Estimated by a model fitted to DFT

formula	theory	remark	work of separation [J/m²]
CoSn(0001) (P6/mmm)/Bi2Te3(0001) (R-3m)	ML-estimated r²SCAN+rVV10	this method failed a lab check: work of separation	1.1
NiMnSb(110) (F-43m)/Ba2BiSbO6(01-12) (R-3)	ML-estimated r²SCAN+rVV10	this method failed a lab check: work of separation	1.21
Th(111) (Fm-3m)/ErAs(100) (Fm-3m)	ML-estimated r²SCAN+rVV10	-	1.82
Ti2GaC(0001) (P63/mmc)/NbN(100) (Fm-3m)	ML-estimated r²SCAN+rVV10	-	3.7